Machine-learning estimates, not calculations

wurtzite GaN (P6_3mc), gallium–carbon defect pair (Ga_i–C_Ga) | surrogate HSE | pairing energy for neutral defects (energy cost of separating the pair): 4.29 eV
4H-CSi, complex formed by vanadium replacing silicon and titanium replacing silicon | ML-predicted HSE | pairing energy for (Ti_Si-vanadium_Si)[1−] formed from Ti_Si[0] + vanadium_Si[1−] (energy cost of separating the pair): 0.19 eV
zinc-blende SeZn, fluorine–beryllium defect pair (F_i–Be_Zn) | estimated HSE | pairing energy for (Be_Zn-F_i)[1−] formed from Be_Zn[0] + F_i[1−] (energy cost of separating the pair): 0.12 eV
cubic BAs (F-43m), Mg on B's site next to Y on B's site | ML-HSE (remark: shallow levels aren't counted) | (0/1−) thermodynamic transition level above the valence band edge: 0.25 eV
diamond cubic Si (Fd-3m), manganese–palladium defect pair (Mn_i–Pd_Si) | ML-estimated HSE | pairing energy for (Pd_Si-Mn_i)[0] formed from Pd_Si[1−] + Mn_i[1+] (energy cost of separating the pair): 1.46 eV
monoclinic HfO4Zr (Pc), zirconium–lithium defect pair (Zr_O–Li_Hf), compositionally ordered alloy | ML-estimated HSE (remark: shallow levels aren't counted) | (2−/3−) thermodynamic transition level above the valence band edge: 4.48 eV
monoclinic O2Zr (P2_1/c), zinc–gallium defect pair (Zn_Zr–Ga_Zr) | ML-predicted HSE | pairing energy for (Ga_Zr-Zn_Zr)[3−] formed from Ga_Zr[1−] + Zn_Zr[2−] (energy cost of separating the pair): -0.09 eV
ceria (CeO2), silicon–scandium defect pair (Si_Ce–Sc_Ce) | surrogate HSE | pairing energy for (Sc_Ce-Si_Ce)[0] formed from Sc_Ce[1−] + Si_Ce[1+] (energy cost of separating the pair): 0.53 eV